Formula, Theory, Remark, Result
Sr0.5Pb0.5Sn0.75Ti0.25O3/SrHfxSn1−xO3 (x = 0.5) heterostructure (substrate: Ba0.5Ca0.5HfO3(001)), an ML model of a dielectric-dependent hybrid + spin-orbit coupling, this method failed a lab check, ΔE_v (Sr0.5Pb0.5Sn0.75Ti0.25O3 relative to SrHf0.5Sn0.5O3) 1.14 eV
SrSnxTi1−xO3 (x = 0.25)/CaSnO3 heterostructure (substrate: PbHfO3(001)), an ML model of a dielectric-dependent hybrid + spin-orbit coupling, this method failed a lab check, ΔE_v (SrSn0.25Ti0.75O3 relative to CaSnO3) 0.85 eV
LaScO3/SrxPb1−xHfO3 (x = 0.5) heterostructure (substrate: KTaO3(001)), an ML model of a dielectric-dependent hybrid + spin-orbit coupling, this method failed a lab check, ΔE_v (LaScO3 relative to Sr0.5Pb0.5HfO3) -0.70 eV
KxNa1−xNbO3 (x = 0.5)/LaScO3 heterostructure (substrate: BaSn0.75Ti0.25O3(001)), an ML model of a dielectric-dependent hybrid + spin-orbit coupling, this method failed a lab check, ΔE_v (K0.5Na0.5NbO3 relative to LaScO3) 0.29 eV
BaTixGe1−xO3 (x = 0.75)/CaSnO3 heterostructure (substrate: AgSbO3(001)), an ML model of a dielectric-dependent hybrid + spin-orbit coupling, this method failed a lab check, ΔE_v (BaTi0.75Ge0.25O3 relative to CaSnO3) 0.98 eV
KNbO3/LaAlxIn1−xO3 (x = 0.25) heterostructure (substrate: LaScO3(001)), an ML model of a dielectric-dependent hybrid + spin-orbit coupling, this method failed a lab check, ΔE_v (KNbO3 relative to LaAl0.25In0.75O3) 0.10 eV
β-Ga2O3/β-(AlxGa1−x)2O3 (x = 0.75) heterostructure (substrate: β-Al0.25Ga1.75O3(−201)), an ML model of a dielectric-dependent hybrid + spin-orbit coupling, this method failed a lab check, ΔE_v (β-Ga2O3 relative to β-Al1.5Ga0.5O3) 0.37 eV
β-(InxGa1−x)2O3 (x = 0.25)/β-AlInxGa1−xO3 (x = 0.5) heterostructure (substrate: β-Al0.25In0.25Ga1.5O3(010)), an ML model of a dielectric-dependent hybrid + spin-orbit coupling, this method failed a lab check, ΔE_v (β-In0.5Ga1.5O3 relative to β-AlIn0.5Ga0.5O3) 0.09 eV
CaZrxTi1−xO3 (x = 0.75)/CaSnO3 heterostructure (substrate: SrTiO3(001)), an ML model of a dielectric-dependent hybrid + spin-orbit coupling, this method failed a lab check, ΔE_v (CaZr0.75Ti0.25O3 relative to CaSnO3) 0.52 eV
La0.5Y0.5Al0.25Ga0.75O3/KTaO3 on K0.5Ag0.5NbO3(001), an ML model of a dielectric-dependent hybrid + spin-orbit coupling, this method failed a lab check, ΔE_v (La0.5Y0.5Al0.25Ga0.75O3 relative to KTaO3) 0.03 eV
BaxCa1−xTiO3 (x = 0.5)/Ba0.5Ca0.5Hf0.75Ti0.25O3 heterostructure (substrate: LaAlO3(001)), an ML model of a dielectric-dependent hybrid + spin-orbit coupling, this method failed a lab check, ΔE_v (Ba0.5Ca0.5TiO3 relative to Ba0.5Ca0.5Hf0.75Ti0.25O3) 0.48 eV
PbTiO3/LaScO3 heterostructure (substrate: SrHf0.75Ti0.25O3(001)), an ML model of a dielectric-dependent hybrid + spin-orbit coupling, this method failed a lab check, ΔE_v (PbTiO3 relative to LaScO3) 1.09 eV
LaScO3/LaAlxSc1−xO3 (x = 0.5) heterostructure (substrate: BiScO3(001)), an ML model of a dielectric-dependent hybrid + spin-orbit coupling, this method failed a lab check, ΔE_v (LaScO3 relative to LaAl0.5Sc0.5O3) -0.01 eV
PbTiO3/KTaxNb1−xO3 (x = 0.25) heterostructure (substrate: BaTiO3(001)), an ML model of a dielectric-dependent hybrid + spin-orbit coupling, this method failed a lab check, ΔE_v (PbTiO3 relative to KTa0.25Nb0.75O3) 1.04 eV
β-In0.25Ga1.75O3/β-AlIn0.5Ga0.5O3 on β-Al0.25In0.25Ga1.5O3(010), an ML model of a dielectric-dependent hybrid + spin-orbit coupling, this method failed a lab check, ΔE_v (β-In0.25Ga1.75O3 relative to β-AlIn0.5Ga0.5O3) 0.03 eV
La0.5Y0.5GaO3/CaTiO3 on LaAlO3(001), an ML model of a dielectric-dependent hybrid + spin-orbit coupling, this method failed a lab check, ΔE_v (La0.5Y0.5GaO3 relative to CaTiO3) -0.20 eV
β-AlxIn1−xGaO3 (x = 0.5)/β-Al1.5In0.25Ga0.25O3 heterostructure (substrate: β-Ga2O3(−201)), an ML model of a dielectric-dependent hybrid + spin-orbit coupling, this method failed a lab check, ΔE_v (β-Al0.5In0.5GaO3 relative to β-Al1.5In0.25Ga0.25O3) 0.61 eV
BaTiO3/SrxPb1−xHfO3 (x = 0.5) heterostructure (substrate: SrSnO3(001)), an ML model of a dielectric-dependent hybrid + spin-orbit coupling, this method failed a lab check, ΔE_v (BaTiO3 relative to Sr0.5Pb0.5HfO3) -0.53 eV
β-Al1.5In0.25Ga0.25O3/β-Al0.75In0.25GaO3 on β-Ga2O3(001), an ML model of a dielectric-dependent hybrid + spin-orbit coupling, this method failed a lab check, ΔE_v (β-Al1.5In0.25Ga0.25O3 relative to β-Al0.75In0.25GaO3) -0.26 eV
β-(InxGa1−x)2O3 (x = 0.125)/β-AlxIn1−xGaO3 (x = 0.5) heterostructure (substrate: β-Ga2O3(001)), an ML model of a dielectric-dependent hybrid + spin-orbit coupling, this method failed a lab check, ΔE_v (β-In0.25Ga1.75O3 relative to β-Al0.5In0.5GaO3) -0.21 eV
KTaO3/AgTaO3 heterostructure (substrate: Ba0.5Sr0.5TiO3(001)), an ML model of a dielectric-dependent hybrid + spin-orbit coupling, this method failed a lab check, ΔE_v (KTaO3 relative to AgTaO3) -0.72 eV
LaxBi1−xLuO3 (x = 0.5)/BaxSr1−xTiO3 (x = 0.5) heterostructure (substrate: PbHfO3(001)), an ML model of a dielectric-dependent hybrid + spin-orbit coupling, this method failed a lab check, ΔE_v (La0.5Bi0.5LuO3 relative to Ba0.5Sr0.5TiO3) 0.52 eV
PbZrxSn1−xO3 (x = 0.25)/SrZrxSn1−xO3 (x = 0.25) heterostructure (substrate: La0.5Bi0.5Al0.25In0.75O3(001)), an ML model of a dielectric-dependent hybrid + spin-orbit coupling, this method failed a lab check, ΔE_v (PbZr0.25Sn0.75O3 relative to SrZr0.25Sn0.75O3) 1.14 eV
SrxPb1−xTiO3 (x = 0.5)/PbSnxTi1−xO3 (x = 0.5) heterostructure (substrate: GdScO3(001)), an ML model of a dielectric-dependent hybrid + spin-orbit coupling, this method failed a lab check, ΔE_v (Sr0.5Pb0.5TiO3 relative to PbSn0.5Ti0.5O3) 0.17 eV